Estimates for ideal, clean interfaces

MgAu(111) on an YOF(01-12) substrate | estimated r²SCAN+rVV10 (remark: this method failed a lab check: work of separation) | interface separation energy: 0.95 J/m2
Pm-3m LuMg(100) on Pm-3n Nb3Au(111) | estimated r²SCAN+rVV10 | interface separation energy: 3.3 J/m2
Nb(111) on a TiSe2(0001) substrate | estimated r²SCAN+rVV10 | interface separation energy: 2.29 J/m2
NbIr(100) on a BAs(110) substrate | estimated r²SCAN+rVV10 (remark: this method failed a lab check: work of separation) | interface separation energy: 3.57 J/m2
Cu(111) on a PdS(001) substrate | estimated r²SCAN+rVV10 (remark: this method failed a lab check: work of separation) | interface separation energy: 2.07 J/m2
Ti3O(10-11) on a Li(110) substrate | estimated r²SCAN+rVV10 | interface separation energy: 1.73 J/m2
Ni(100) on a NbRh3(110) substrate | estimated r²SCAN+rVV10 | interface separation energy: 4.23 J/m2
Ta5N6(0001) on a WSe2(0001) substrate | estimated r²SCAN+rVV10 (remark: this method failed a lab check: work of separation) | interface separation energy: 1.58 J/m2
Os(0001) on a SrGa4(101) substrate | estimated r²SCAN+rVV10 | interface separation energy: 3.43 J/m2
NiGe(001) on a Sr2NI(0001) substrate | estimated r²SCAN+rVV10 (remark: this method failed a lab check: work of separation) | interface separation energy: 0.25 J/m2
Fd-3m NdPt2(111) on P63/m Ti3Se4(10-10) | estimated r²SCAN+rVV10 | interface separation energy: 2.09 J/m2
Ir(100) on a rhombohedral MoS2(0001) substrate | estimated r²SCAN+rVV10 (remark: this method failed a lab check: work of separation) | interface separation energy: 1.93 J/m2
YPt3(100) on a cubic SrZrO3(110) substrate | estimated r²SCAN+rVV10 (remark: this method failed a lab check: work of separation) | interface separation energy: 1.52 J/m2
K2S(111) on a BaCO3(001) substrate | estimated r²SCAN+rVV10 | interface separation energy: 0.56 J/m2
HoS(100) on a Ti5Se4(110) substrate | estimated r²SCAN+rVV10 | interface separation energy: 1.01 J/m2
P31c Si3N4(10-10) on P21/c Pb2O3(100) | estimated r²SCAN+rVV10 | interface separation energy: 2.24 J/m2
Cu2ZnSiS4(010) on a Cu2CdSiS4(010) substrate | estimated r²SCAN+rVV10 | interface separation energy: 0.81 J/m2
Na(110) coating on ZrN(110) | estimated r²SCAN+rVV10 (remark: this method has passed no lab check, and failed one on pairs that react) | work of interfacial separation per unit area: 1.24 J/m2
C2/m CuAl(11-2) on Fd-3m LaMg2(110) | estimated r²SCAN+rVV10 | interface separation energy: 2.61 J/m2
LaVO4(001) on a TbN(100) substrate | estimated r²SCAN+rVV10 | interface separation energy: 1.28 J/m2
Ni3Se2(01-12) on a Mn2Au(110) substrate | estimated r²SCAN+rVV10 | interface separation energy: 1.72 J/m2
Pm-3m UO3(100) on C2/m Al2O3(100) | estimated r²SCAN+rVV10 | interface separation energy: 0.61 J/m2
P63/mmc Pm(0001) on Cccm SrGa2Te4(010) | estimated r²SCAN+rVV10 (remark: this method failed a lab check: work of separation) | interface separation energy: 1.45 J/m2
HfTe5(010) on a TaN(10-10) [P-62m] substrate | estimated r²SCAN+rVV10 | interface separation energy: 1.36 J/m2
NbRu(111) on a FePd(101) substrate | estimated r²SCAN+rVV10 | interface separation energy: 3.93 J/m2
Ca(001) coating on SrO(110) | estimated r²SCAN+rVV10 (remark: this method failed a lab check: a work of adhesion's change between two substrates) | work of interfacial separation per unit area: 1.29 J/m2
PbS(100) on a MgGeAs2(110) substrate | estimated r²SCAN+rVV10 | interface separation energy: 0.66 J/m2
NdZn(110) on a P(010) substrate | estimated r²SCAN+rVV10 (remark: this method failed a lab check: work of separation) | interface separation energy: 1.73 J/m2
CoB(110) on a PrPt2(100) substrate | estimated r²SCAN+rVV10 | interface separation energy: 3.82 J/m2
La2O2S(0001) on an Ag2BaSnS4(100) substrate | estimated r²SCAN+rVV10 | interface separation energy: 0.52 J/m2
CuGaO2(01-12) on a Ca3SnO(110) substrate | estimated r²SCAN+rVV10 | interface separation energy: 1.09 J/m2
HoMg(100) on a HfB2(0001) substrate | estimated r²SCAN+rVV10 | interface separation energy: 4.33 J/m2